Task: estimate the ML-r2SCAN+rVV10 with HSE06 band edges result for Ni_Te in InTe [R-3m] (in the growth that favours it most) (remark: further charges may be stable).
Answer: defect formation energy at mid-gap 1.97 eV

Task: estimate the ML-r2SCAN with HSE06 band edges result for As_P in Ca3In2P4 [I4/mmm] (in the growth that favours it most) (remark: further charges may be stable).
Answer: defect formation energy at mid-gap 0.15 eV

Q: What does ML-r2SCAN+rVV10 with HSE06 band edges give for V_P in Na7NbP4 [Pmn2_1] (in the growth that favours it most) (remark: further charges may be stable)?
A: The defect formation energy at mid-gap is 1.44 eV.

Task: estimate the ML-r2SCAN with HSE06 band edges result for C_N in Ga3AlN4 [P-43m] (in the growth that favours it most) (remark: further charges may be stable).
Answer: defect formation energy at mid-gap 2.40 eV

Q: What does an ML model of the study of a defect (r2SCAN, against HSE06's band edges, with one trapped carrier's self-interaction removed) give for H_i in BaZrO3 [Pnma] (remark: further charges may be stable)?
A: The energy of formation of the defect with the Fermi energy at the gap centre, in the growth limit that favours it is 0.77 eV.

Task: estimate the ML-r2SCAN with HSE06 band edges result for Ge on As's site in Ta4Co5As5 [I-4] (in the growth that favours it most) (remark: further charges may be stable).
Answer: defect formation energy at mid-gap 0.58 eV

Task: estimate the ML model of the study of a defect (r2SCAN+rVV10, against HSE06's band edges, with one trapped carrier's self-interaction removed) result for S on Cl's site in (NH4)3CsSn4Cl12 [P1] (remark: further charges may be stable).
Answer: energy of formation of the defect with the Fermi energy at the gap centre, in the growth limit that favours it 0.37 eV

Q: What does ML-r2SCAN with HSE06 band edges give for Mg vacancy in Mg9P2Pb3O20 [Imma] (in the growth that favours it most) (remark: further charges may be stable)?
A: The defect formation energy at mid-gap is 2.42 eV.

Q: What does ML-r2SCAN+rVV10 with HSE06 band edges give for S_Cd in Cd3ZnS4 [C2/m] (in the growth that favours it most) (remark: further charges may be stable)?
A: The defect formation energy at mid-gap is 1.88 eV.

Q: What does ML-r2SCAN with HSE06 band edges give for F_Se in SrAuSeF [Cmme] (in the growth that favours it most) (remark: further charges may be stable)?
A: The defect formation energy at mid-gap is 1.74 eV.

Q: What does an ML model of the study of a defect (r2SCAN+rVV10, against HSE06's band edges) give for Mg_i in Li2GeSe2Te [Cmc2_1] (remark: further charges may be stable)?
A: The energy of formation of the defect with the Fermi energy at the gap centre, in the growth limit that favours it is 1.78 eV.

Task: estimate the ML-r2SCAN+rVV10 with HSE06 band edges result for In_Cd in Cd2SiTe4 [I-4] (in the growth that favours it most) (remark: further charges may be stable).
Answer: defect formation energy at mid-gap 0.38 eV

Task: estimate the ML model of the study of a defect (r2SCAN, against HSE06's band edges) result for Sn_P in InGaP2 [P-4m2] (remark: further charges may be stable).
Answer: energy of formation of the defect with the Fermi energy at the gap centre, in the growth limit that favours it 1.32 eV

Q: What does ML-r2SCAN with HSE06 band edges give for F_O in SrSc2(SeO3)4 [P-1] (in the growth that favours it most) (remark: further charges may be stable)?
A: The defect formation energy at mid-gap is 1.33 eV.

Q: What does ML-r2SCAN+rVV10 with HSE06 band edges give for N_Se in LaPSe3S [P-1] (in the growth that favours it most) (remark: further charges may be stable)?
A: The defect formation energy at mid-gap is 1.49 eV.

Task: estimate the ML-r2SCAN+rVV10 with HSE06 band edges result for H_i in SnS2 [P6_3mc] (in the growth that favours it most) (remark: further charges may be stable).
Answer: defect formation energy at mid-gap 0.49 eV